* a-Ge₇Sb₂₄Te₂₆Se₄₃ (at.%): ML-r2SCAN meta-GGA (remark: a learned potential made the glass) static dielectric constant 25
* a-Ta₂O₅–HfO₂–CaO (63.9 mol% Ta₂O₅, 24.6 mol% HfO₂, 11.5 mol% CaO): ML-r2SCAN meta-GGA (remark: a learned potential made the glass) static dielectric constant 18
* a-Al₂O₃–SiO₂–In₂O₃ (34.6 mol% Al₂O₃, 49.6 mol% SiO₂, 15.8 mol% In₂O₃): ML-r2SCAN meta-GGA (remark: a learned potential made the glass) static dielectric constant 8
* a-SnO₂–ZnO–GeO₂ (54 mol% SnO₂, 34 mol% ZnO, 12 mol% GeO₂): ML-r2SCAN meta-GGA (remark: a learned potential made the glass) static dielectric constant 14
* a-Ge₄₇As₁₀Sb₁₃Se₃₀ (at.%): ML-r2SCAN meta-GGA (remark: a learned potential made the glass) static dielectric constant 24
* a-SiO₂–MgO (72 mol% SiO₂, 28 mol% MgO): ML-r2SCAN meta-GGA (remark: a learned potential made the glass) static dielectric constant 5.4
* a-SiO₂–TeO₂–P₂O₅–B₂O₃ (66.7 mol% SiO₂, 22.2 mol% TeO₂, 6.7 mol% P₂O₅, 4.4 mol% B₂O₃): ML-r2SCAN meta-GGA (remark: a learned potential made the glass) static dielectric constant 6.0
* a-ZrO₂–Bi₂O₃–HfO₂ (56.3 mol% ZrO₂, 14.9 mol% Bi₂O₃, 28.7 mol% HfO₂): ML-r2SCAN meta-GGA (remark: a learned potential made the glass) static dielectric constant 24
* a-Si₀.₅₂Mg₀.₃₈Y₀.₁O₀.₆₃N₀.₆₃: ML-r2SCAN meta-GGA (remark: a learned potential made the glass) static dielectric constant 10
* a-La₂O₃–MgO–HfO₂ (29.9 mol% La₂O₃, 46.8 mol% MgO, 23.4 mol% HfO₂): ML-r2SCAN meta-GGA (remark: a learned potential made the glass) static dielectric constant 21
* a-Al₅₂Si₂₂B₁₄H₁₂ (at.%, ρ = 2.541 g/cm³): ML-r2SCAN meta-GGA (remark: a learned potential made the glass) static dielectric constant 19
* amorphous Sn69In11Si11Ni9 oxide: ML-r2SCAN meta-GGA (remark: a learned potential made the glass) static dielectric constant 14
* a-Ta₂O₅–TiO₂ (94.2 mol% Ta₂O₅, 5.8 mol% TiO₂): ML-r2SCAN meta-GGA (remark: a learned potential made the glass) static dielectric constant 20
* a-TeO₂–MgO (86 mol% TeO₂, 14 mol% MgO): ML-r2SCAN meta-GGA (remark: a learned potential made the glass) static dielectric constant 20
* amorphous Hf52Zr37Sc11 oxynitride with 49% N: ML-r2SCAN meta-GGA (remark: a learned potential made the glass) static dielectric constant 27
* a-ZnO–TeO₂–Al₂O₃ (66.7 mol% ZnO, 22.2 mol% TeO₂, 11.1 mol% Al₂O₃): ML-r2SCAN meta-GGA (remark: a learned potential made the glass) static dielectric constant 13
* amorphous In36As32Ta22Se10: ML-r2SCAN meta-GGA (remark: a learned potential made the glass) static dielectric constant 24
* a-Ge₂P₁₃Te₈₅ (at.%): ML-r2SCAN meta-GGA (remark: a learned potential made the glass) static dielectric constant 36
* a-Si₀.₅₉Sr₀.₃₁Al₀.₁O₀.₄₉N₀.₇₇: ML-r2SCAN meta-GGA (remark: a learned potential made the glass) static dielectric constant 10
* a-ZrO₂–Ta₂O₅–P₂O₅ (58.2 mol% ZrO₂, 25.5 mol% Ta₂O₅, 16.3 mol% P₂O₅): ML-r2SCAN meta-GGA (remark: a learned potential made the glass) static dielectric constant 15
* amorphous Bi33Ga13S33Te21: ML-r2SCAN meta-GGA (remark: a learned potential made the glass) static dielectric constant 27
* a-ZrO₂–La₂O₃ (80.2 mol% ZrO₂, 19.8 mol% La₂O₃): ML-r2SCAN meta-GGA (remark: a learned potential made the glass) static dielectric constant 24
* amorphous La50Si19Sr16Zr15 oxide: ML-r2SCAN meta-GGA (remark: a learned potential made the glass) static dielectric constant 19
* a-Ge₄Sb₄Se₉₂ (at.%): ML-r2SCAN meta-GGA (remark: a learned potential made the glass) static dielectric constant 9